Q: What does ML-r2SCAN+rVV10 give for kieserite-type CoSeO4·H2O?
A: The formation energy is -1.0 eV/atom.

Task: estimate the ML-GW (G0W0 from r2SCAN) result for ZnCa4O5 in R-3m, rhombohedral.
Answer: estimated band gap 5.6 eV

Task: estimate the ML-r2SCAN+rVV10 result for non-crystalline Al0.49Ti0.35Si0.16Ox (remark: a learned potential made the glass).
Answer: formation energy -3.2 eV/atom

Task: estimate the ML-r2SCAN meta-GGA result for amorphous Sb66Ta24Ti10 oxynitride with 22% N (remark: a learned potential made the glass).
Answer: formation energy -1.8 eV/atom

Q: What does ML-r2SCAN+rVV10 with HSE06 band edges give for a FeP2 (001) (Pnnm)/K2HgO2 (001) (I4/mmm) heterostructure?
A: The VBO (film relative to the substrate) is 1.2 eV.

Q: What does ML-r2SCAN meta-GGA give for non-crystalline La0.49Ba0.22Hf0.21Si0.08Ox (remark: a learned potential made the glass)?
A: The static relative permittivity is 20.

Task: estimate the ML model of a dielectric-dependent hybrid + SOC result for NaTaO3/CaSnO3 on CaZrO3(001) (remark: this method failed a lab check).
Answer: CBO (second layer relative to the first layer) 0.0 eV

Q: What does ML-DD-r2SCANH give for KAsS2 in R3m, rhombohedral?
A: The estimated band gap is 2.7 eV.

Q: What does ML-r2SCAN+rVV10 with HSE06 band edges give for a Ge4As2Te7 (0001) (R-3m)/BaSb2O6 (10-11) (P-31m) heterostructure?
A: The VBO (film relative to the substrate) is 3.5 eV.

Q: What does ML-r2SCAN with HSE06's shift give for non-crystalline La–Ge–Te–S (13 at.% La, 28 at.% Ge, 22 at.% Te and 37 at.% S) (remark: a learned potential made the glass; this method failed a lab check)?
A: The estimated Tauc gap is 1.2 eV.

Task: estimate the ML-r2SCAN with HSE06's shift result for non-crystalline Ti-Y-O-N (cation ratio Ti:Y = 81:19, N/(N+O) = 0.28) (remark: a learned potential made the glass; this method failed a lab check).
Answer: estimated Tauc gap 3.3 eV

Task: estimate the ML-r2SCAN meta-GGA result for BeKCl2F (101) in Pnma, orthorhombic.
Answer: surface energy σ 0.2 J/m²

Task: estimate the ML-HSE06+D3 result for Ti14Pt3W7S48 in Amm2.
Answer: estimated band gap 0.3 eV

Task: estimate the ML-r2SCAN+rVV10 result for Fm-3m K2O(111) on C2/m SrBi2O4(100) (remark: this method failed a lab check).
Answer: work per unit area to separate the interface into two free surfaces 0.3 J/m²

Q: What does ML-r2SCAN meta-GGA give for N in Pd at 650 K?
A: The segregation free energy at grain boundaries (ΔF_seg) is -0.4 eV.

Q: What does ML-r2SCAN+rVV10 give for the Zn (0001)–1L ZrNCl interface?
A: The energy per unit area to separate the interface into unrelaxed slabs is 0.3 J/m².

Q: What does ML-r2SCAN meta-GGA give for Mg2BaAs2 (0001) in P-3m1, trigonal?
A: The surface energy σ is 0.7 J/m².

Q: What does ML-r2SCAN meta-GGA give for Zn15SrSeS15 in Pmn21, orthorhombic (remark: without LO-TO splitting)?
A: The highest Γ-point phonon frequency is 355 cm-1.

Task: estimate the ML-r2SCAN meta-GGA result for ZnRhMgSr in R3m, rhombohedral.
Answer: plasma frequency 4.4 eV

Q: What does ML-r2SCAN+U give for RuVSnO6 in Fmm2, orthorhombic?
A: The effective mass (holes) is 3.2 m_e.

Q: What does ML-HSE06 hybrid DFT give for AuAg2ZnTl4 in C2/m, monoclinic?
A: The estimated band gap is 0.0 eV.

Q: What does ML-r2SCAN with HSE06's shift give for non-crystalline niobium tantalum oxide (Ta/(Nb+Ta) = 0.4) (remark: a learned potential made the glass; this method failed a lab check)?
A: The estimated Tauc gap is 4.2 eV.

Task: estimate the ML-HSE06 hybrid DFT result for Pb incorporated on the Bi sublattice in ZnBi2Se4 in R-3m, rhombohedral (remark: further charges may be stable).
Answer: (0/-) charge transition level above the VBM 0.0 eV

Q: What does an ML model of the study of adsorption in HSE06+D4 (starting from r2SCAN's structures) give for Pt6Ca5Ge6 (321) in Im-3m, cubic?
A: The E_ads of CO (HSE06+D4) is -1.6 eV.

Q: What does ML-r2SCAN+rVV10 with HSE06 band edges give for monolayer WSSe (Se side down) on IrTe2 (remark: this method failed a lab check)?
A: The Schottky barrier Φ_n is 1.4 eV.

Q: What does ML-r2SCAN meta-GGA give for Ag3TiYPr3AsO12 in Cc, monoclinic?
A: The electron band mass is 0.7 m_e.

Task: estimate the ML-r2SCAN+rVV10 result for amorphous Hf72Zr28 oxynitride with 21% N (remark: a learned potential made the glass).
Answer: modulus of elasticity in tension 155 GPa

Task: estimate the ML-HSE06 hybrid DFT result for Zn24CdMg7O32 in P1, triclinic.
Answer: estimated band gap 2.9 eV

Q: What does ML-r2SCAN meta-GGA give for S and Ta on each other's sites in S5TaC6 in C2/m (charge: 0)?
A: The antisite pair formation energy (nearby sites) is 4.3 eV.

Q: What does ML-r2SCAN+rVV10 give for a Ga (010)/V2C (111) stack (remark: this method failed a lab check)?
A: The reversible work per unit area to separate the interface into two free surfaces is 2.8 J/m².

Q: What does ML-r2SCAN meta-GGA give for Cr3GaCa2Se8 in P-1, triclinic?
A: The formation energy is -1.2 eV/atom.

Q: What does ML-HSE06 + SOC give for the Si0.875Sn0.125/Si0.9375Ge0.0625 heterojunction, coherently strained to (001)-oriented Ge (remark: this method failed a lab check)?
A: The CBO (second layer relative to the first layer) is -0.2 eV.